Values estimated by a neural network for known or invented materials (not simulated directly)

ML-r²SCAN run on titanium nitride on In2AsP(001) finished: interface energy = 1.58 J/m²
ML-r²SCAN run on erbium monosulfide on germanium(110) finished: interface energy = 0.53 J/m²
ML-r²SCAN run on Ti3Pd5 on Si(001) finished: interface energy = -0.01 J/m²
ML-r²SCAN run on Mg2La on H-terminated diamond(110) finished: interface energy = -0.06 J/m²
ML-r²SCAN run on ScIn3 on c-BN(001) finished: interface energy = 3.24 J/m²
ML-r²SCAN run on lanthanum disilicide on aluminum nitride (000-1) finished: interface energy = 1.42 J/m²
ML-r²SCAN run on RuSb on AlGaSb2(001) finished: interface energy = 0.50 J/m²
ML-r²SCAN run on Pd2Ge on AlGaN2(000-1) finished: interface energy = 2.29 J/m²
ML-r²SCAN run on Ta2C on AlSb(110) finished: interface energy = 1.46 J/m²
ML-r²SCAN run on lanthanum monosilicide on Ga2AsSb(110) finished: interface energy = -0.56 J/m²
ML-r²SCAN run on hafnium monosilicide on Ga2AsP(001) finished: interface energy = 0.82 J/m²
ML-r²SCAN run on LaRh3 on InGaAs2(001) finished: interface energy = -0.46 J/m²
ML-r²SCAN run on iron on cadmium sulfide (10-10) finished: interface energy = 3.12 J/m²
ML-r²SCAN run on NbIr3 on AlGaN2(000-1) finished: interface energy = 2.17 J/m²
ML-r²SCAN run on titanium carbide on cadmium sulfide (000-1) finished: interface energy = -0.48 J/m²
ML-r²SCAN run on tantalum nitride on β-Ga2O3(100) finished: interface energy = -2.53 J/m²